crystal & theory & remark & work of separation [J/m²] \\
\hline
bilayer LuAgP2Se6 & ML-r2SCAN+rVV10 & this method failed a lab check & 0.26 \\
2L-Hg$_3$AsSe$_4$Br & ML-r2SCAN+rVV10 & this method failed a lab check & 0.33 \\
2L-TiGeTe & ML-r2SCAN+rVV10 & this method failed a lab check & 0.46 \\
bilayer MoIrSe4 & ML-r2SCAN+rVV10 & this method failed a lab check & 0.37 \\
2L-LuS$_3$ & ML-r2SCAN+rVV10 & this method failed a lab check & 0.35 \\
bilayer RbF(H2O)2 & ML-r2SCAN+rVV10 & this method failed a lab check & 0.55 \\
2L-Ti$_2$GeHTe$_2$ & ML-r2SCAN+rVV10 & this method failed a lab check & 0.39 \\
2L-Ta$_2$Te & ML-r2SCAN+rVV10 & this method failed a lab check & 0.52 \\